A fitted model's guesses.

According to an ML model of the study of adsorption in HSE06 (starting from r2SCAN's structures), the PrMo2Si2N(111) surface (space group P4/mmm, #123) has an OH adsorption energy (HSE06) of -1.3 eV.

At the ML-RPBE level, the CuTi3S6(10-14) surface (space group R-3, #148) shows an Ead of O using RPBE of 0.5 eV.